A fitted model's guesses for possibly hypothetical materials.

[ML-r2SCAN with HSE06's shift] amorphous Sb23Ga38Te39 (remark: a learned potential made the glass; this method failed a lab check): predicted Tauc gap = 0.66 eV
[ML-r2SCAN with HSE06's shift] glassy Hf–Zr–O–N (19.8 at.% Hf, 18.3 at.% Zr, 33.4 at.% O and 28.5 at.% N) (remark: a learned potential made the glass; this method failed a lab check): predicted Tauc gap = 3.13 eV
[ML-r2SCAN with HSE06's shift] amorphous Y79Al13Hf8 oxide (remark: a learned potential made the glass; this method failed a lab check): predicted Tauc gap = 5.40 eV
[ML-r2SCAN with HSE06's shift] glassy La–Hf–O–N (20.7 at.% La, 20.7 at.% Hf, 31.1 at.% O and 27.6 at.% N) (remark: a learned potential made the glass; this method failed a lab check): predicted Tauc gap = 3.12 eV
[ML-r2SCAN with HSE06's shift] glassy GeSiSbS (atomic ratio Ge:Si:Sb:S = 57:9:6:28) (remark: a learned potential made the glass; this method failed a lab check): predicted Tauc gap = 0.60 eV
[ML-r2SCAN with HSE06's shift] glassy Hf–La–Nb–O–N (21.2 at.% Hf, 16.1 at.% La, 2 at.% Nb, 38.8 at.% O and 21.8 at.% N) (remark: a learned potential made the glass; this method failed a lab check): predicted Tauc gap = 3.35 eV
[ML-r2SCAN with HSE06's shift] amorphous Ge26S49In18Se7 (remark: a learned potential made the glass; this method failed a lab check): predicted Tauc gap = 1.33 eV
[ML-r2SCAN with HSE06's shift] glassy Bi–Si–Y–O (18.3 at.% Bi, 13.4 at.% Si, 5.6 at.% Y and 62.7 at.% O) (remark: a learned potential made the glass; this method failed a lab check): predicted Tauc gap = 3.89 eV